Estimates, from a fitted model

Columns: ML-estimated melting temperature [K]; ML-estimated shear modulus G [GPa]; ML-estimated bulk modulus [GPa]; ML-estimated thermal conductivity κ [W m⁻¹ K⁻¹]; ML-estimated average volume per atom [Å³]
Rb3GdCl6, 1025, 8.3, 17.4, 1.0, 34
ReBr$_4$, 582, 7.8, 13.4, 1.3, 29
NbPt, 2404, 126, 245, 46, 15.9
As8S8O0.1, 571, 7.0, 10.3, 1.6, 25
CuTl, 710, 17.9, 57, 39, 19.3
Dy$_2$Pd$_3$O$_2$, 1818, 55, 146, 22, 15.4
YGe2, 1400, 32.5, 76, 14, 21
Rb$_2$SCl$_6$, 759, 8.1, 16.0, 0.8, 27
Eu$_6$Ni$_2$Si, 941, 15.0, 27.9, 1.2, 30
Na$_3$AlN$_2$, 1173, 36.5, 65, 4.2, 13.7
La$_2$Be$_{17}$, 2036, 100, 100, 40, 11.2
Rb$_3$NbCdBr$_{10}$, 799, 7.2, 14.3, 0.38, 34
Rb$_3$HoBr$_6$, 1034, 6.5, 13.2, 0.67, 39
CeIn2 [Fm-3m], 1542, 31.5, 60, 6.9, 28
Cs2ErAgBr6, 966, 9.5, 21.2, 0.35, 35
Ba2ScInO5 [Cmc21], 1983, 47.5, 103, 2.2, 16.5
Al$_2$Se, 1218, 30.1, 56, 23, 21
Ca$_{0.6}$Sr$_{0.4}$F$_2$, 1549, 37.8, 75, 4.1, 14.6
TlBO3, 1275, 45.6, 128, 7.3, 11.4
Ca$_5$Se$_2$I$_6$, 1237, 12.6, 22.0, 1.2, 36
YbSe$_2$, 1616, 26.7, 70, 3.5, 23
KPb$_2$I$_5$, 706, 7.3, 12.9, 0.36, 40
AgAlP$_2$Se$_6$, 930, 16.3, 33.3, 1.5, 23
Tl$_2$TiCl$_6$, 733, 9.7, 20.0, 0.55, 26
Sn2Al [I4/mcm], 622, 24.2, 56, 39, 24
Ce$_3$Cl$_{26}$Os$_2$Rb$_9$, 837, 7.6, 17.4, 0.63, 30
ReB$_6$, 2326, 235, 277, 50, 7.7
K3SmI6, 865, 5.5, 10.9, 0.57, 45
Ag2HgSnS4, 1104, 14.6, 49.3, 0.72, 24
NdRb3H6 [Fm-3m], 902, 11.7, 17.1, 1.7, 21
Lu0.04Si0.96O2, 1588, 46.0, 51, 5.3, 13.2
orthorhombic NCl$_3$ [Pmmn], 189, 4.47, 6.7, 1.7, 25